Learned estimates of DFT results (not simulated directly).

ML-r²SCAN+rVV10 gives FrBr$_{3}$(012) surface in Pnma a surface energy of 0.19 J/m^2.

ML-r²SCAN+rVV10 with HSE06 band edges predicts that hexagonal C (0001)/hexagonal GaS (0001) (remark: this method failed a lab check) has a Schottky barrier to the conduction band of 0.67 eV.

ML-r²SCAN+rVV10 with HSE06 band edges predicts that tetragonal Ta$_{3}$B$_{2}$ (100)/tetragonal MgF$_{2}$ (100) (remark: this method failed a lab check) has a Schottky barrier to the conduction band of 2.23 eV.

ML-DFT-HSE06 predicts that Vac$_{N}$ in NbTi$_{4}$Li$_{2}$NaN$_{8}$ in P$\bar{1}$ (remark: further charges may be stable) has an E(0/−1) - E$_{VBM}$ of 1.78 eV.

ML-DFT-HSE06 gives Ta$_{3}$ScS$_{6}$ in P6$_{3}$22 a predicted energy band gap of 0.72 eV.

ML-DFT-r2SCAN predicts that amorphous Co33Ni17Ta33B17 (remark: a learned potential made the glass; the modulus is about 15% above a fully relaxed glass's) has a Young modulus of 182 GPa.

ML-HSE06 on a learned potential's paths gives O migration by the interstitial mechanism in MgZn3C2O8 in P4122 (path: the easiest) a migration energy barrier of 0.48 eV.

ML-DFT-r2SCAN gives a-Al$_{0.59}$Zr$_{0.41}$O$_{0.783}$N$_{0.615}$ (remark: a learned potential made the glass) a static dielectric constant of 17.1.

ML-DFT-r2SCAN gives NaRb$_{4}$F$_{6}$ in R$\bar{3}$c (remark: without LO-TO splitting) an ω$_{max}$(Γ) of 337 1/cm.

ML-DFT-r2SCAN predicts that neutral Vac$_{Ta}$ in L10 IrTa (at the Ta-rich extreme) has a ΔE$_{f}$ of 2.55 eV.

ML-r²SCAN+U gives ZrTeO$_{3}$ in Pnma (remark: without LO-TO splitting) an ω$_{max}$(Γ) of 695 1/cm.

ML-r²SCAN+rVV10 gives monolayer TiS3 on PdTe2 an unrelaxed work of adhesion of 0.32 J/m^2.

ML-r²SCAN+rVV10 gives Cr$_{3}$CaLi$_{4}$O$_{12}$(001) surface in I$\bar{4}$2d an ionization potential (IP) of 7.40 eV.

an ML model of a dielectric-dependent hybrid + SOC gives LaAl$_{0.75}$Sc$_{0.25}$O$_{3}$/SrHfO$_{3}$, pseudomorphic on SrTiO$_{3}$(001) (remark: this method failed a lab check) a CBM of SrHfO$_{3}$ relative to LaAl$_{0.75}$Sc$_{0.25}$O$_{3}$ of -0.14 eV.

ML-DFT-r2SCAN predicts that Rh$_{2}$BaAs$_{2}$ in I4/mmm has an average linear thermal expansion coefficient at 300 K of 13.6 ppm/K.

ML-r²SCAN+rVV10 with HSE06 band edges gives cubic CsH (100) on top of kesterite-type Cu$_{2}$ZnSnS$_{4}$ (100) a VBM of CsH relative to Cu$_{2}$ZnSnS$_{4}$ of 1.08 eV.

ML-r²SCAN+rVV10 with HSE06 band edges predicts that Fm-3m MgO(100) on R-3m KLaO2(10-14) has a VBM of MgO relative to KLaO$_{2}$ of -0.35 eV.

ML-r²SCAN+rVV10 predicts that bilayer HfSiTe4 (remark: this method failed a lab check) has a separation work of 0.336 J/m^2.

ML-r²SCAN+U gives TiGeF$_{6}$ in Cc (absolute temperature 300 K) a phonon thermal conductivity of the isotopically pure crystal of 1.10 W/(m K).

ML-r²SCAN+rVV10 with HSE06 band edges gives the Sr-terminated SrHfO$_{3}$ (101) (orthorhombic perovskite structure)–Ga (010) interface a Schottky barrier to the conduction band of 2.05 eV.

an ML model of a dielectric-dependent hybrid + SOC gives CaSnO$_{3}$/PbZrO$_{3}$, pseudomorphic on K$_{0.5}$Na$_{0.5}$TaO$_{3}$(001) (remark: this method failed a lab check) a VBM of CaSnO$_{3}$ relative to PbZrO$_{3}$ of -1.61 eV.

ML-DFT-HSE06 predicts that Ag$_{4}$Al in C2/m has a predicted energy band gap of 0.00 eV.

ML-HSE06 + SOC predicts that In$_{0.25}$Ga$_{0.75}$As$_{0.25}$P$_{0.75}$/Al$_{0.875}$Ga$_{0.125}$As, pseudomorphic on Ge(110) (remark: this method failed a lab check) has a CBM of Al$_{0.875}$Ga$_{0.125}$As relative to In$_{0.25}$Ga$_{0.75}$As$_{0.25}$P$_{0.75}$ of 0.02 eV.

ML-DFT-r2SCAN predicts that Co and Si on each other's sites in MgCoSi in Pnma (charge: 0) has a total energy change on exchanging the positions of two nearby atoms of 2.25 eV.

ML-DFT-r2SCAN predicts that Be$_{6}$CoC$_{2}$N$_{7}$ in P2$_{1}$2$_{1}$2 has an effective mass of a hole (m*$_{h}$) of 3.3 m_0.

ML-DFT-r2SCAN predicts that Zn$_{2}$YLiF$_{8}$(112) surface in I422 has an ionization potential (IP) of 8.43 eV.

ML-r²SCAN+rVV10 gives amorphous Se49Hf40Nb11 oxide (remark: a learned potential made the glass) a formation energy E$_{f}$ of -2.33 eV atom⁻¹.

ML-DFT-r2SCAN gives Na3Ac2Cd3AsO10 in P21/c a ΔH$_{f}$ of -2.02 eV atom⁻¹.

ML-r²SCAN+rVV10 with HSE06 band edges gives ML BiOI/Au (100) (remark: this method failed a lab check) a Schottky barrier to the conduction band of -0.31 eV.

ML-TASK gives TaTiYO$_{6}$ in P2/m a predicted energy band gap of 4.01 eV.

ML-DFT-r2SCAN gives Sr3CaPtO6 in R-3c an optical permittivity ε$_{opt}$ of 4.20.

ML-DFT-r2SCAN gives MgSr$_{2}$TeO$_{6}$ in P2$_{1}$/c an effective mass of a hole (m*$_{h}$) of 2.89 m_0.